Surrogate-model predictions

Crystal, Theory, Remark, Work of separation [J/m²]
Fe3C (010) on Ti6O (0001), estimated r2SCAN+rVV10, -, 4.71
Pm-3m TbMg(100) on Fm-3m Al(110), estimated r2SCAN+rVV10, -, 2.45
NbRu (110) on TiSb2 (112), estimated r2SCAN+rVV10, -, 3.11
I4/mmm Na4OI2(001) on Fm-3m LiBr(110), estimated r2SCAN+rVV10, -, 0.19
Imm2 Cu2GeTe3(010) on Fm-3m SnF3(100), estimated r2SCAN+rVV10, this method failed a lab check: work of separation, 0.32
P-31m Ta2N(0001) on C2/m Nb6C5(11-1), estimated r2SCAN+rVV10, -, 4.77
SiTe2 (01-11) on cubic La (100), estimated r2SCAN+rVV10, -, 2.53
ZrMo2 (111) on CaCd2Sb2 (0001), estimated r2SCAN+rVV10, this method failed a lab check: work of separation, 2.61
Fddd RuGa2(001) on Fm-3m LiI(110), estimated r2SCAN+rVV10, -, 0.9
Pm-3m Sr3SnO(100) on C2/m Lu2Si2O7(110), estimated r2SCAN+rVV10, this method failed a lab check: work of separation, 0.96
Cu3Al (001) on Cu3Ge (001), estimated r2SCAN+rVV10, -, 3.05
monoclinic MoO2 (10-1) on As (0001), estimated r2SCAN+rVV10, -, 0.45